Approximate values from a learned model.

GeMgPd2Pt [I-4m2]
functional: ML-DFT-r2SCAN
ΔEf: -0.55 eV atom⁻¹

GaBr3 homobilayer
functional: ML-r2SCAN+rVV10
remark: this method failed a lab check
energy per unit area required to separate the layers: 0.170 J/m^2

B2BiSe6 [P2/c], neutral boron vacancy (V_B), boron chemical potential at its upper limit
functional: ML-r2SCAN+rVV10
energy of formation: 1.79 eV

Ir3Zr5(10-10) surface [P6_3/mcm]
functional: ML-DFT-r2SCAN
electron work function: 3.73 eV

BaGeMgSnZn2 [P-62m]
functional: ML-DFT-HSE06
estimated band-gap energy: 0.00 eV

Sc5In5Pd28Au42 [Amm2], (010) surface
functional: ML-DFT-r2SCAN
E_surf: 1.02 J/m^2

InGaAs2 (001)/Rh2Sn interface
functional: ML-r2SCAN with HSE06 band edges
remark: this method failed a lab check
electron Schottky barrier: 0.03 eV

amorphous SiO2/HfO2 stack with an oxide layer whose cations are 75% aluminum and 25% tellurium
functional: ML-DFT-r2SCAN
remark: a learned potential made the glass; this method failed a lab check; the HfO2 is largely crystalline
ΔVT: -0.069 V